Estimates, from a fitted model

Columns: ML-estimated characteristic Debye temperature [K]; ML-estimated melting temperature [K]; ML-estimated atomic volume [Å³]
ClO8Sc3Si2: 611, 2036, 12.5
B4N: 1400, 2244, 7.2
BaFe2As1.39P0.61: 326, 1576, 19.7
Cu2GeMgSe4: 256, 1124, 23
LaSbZr: 227, 2114, 28
BNa2Pt3: 243, 1433, 15.5
Re0.7Mo0.3: 357, 2656, 15.0
O4ReSc: 513, 1861, 11.3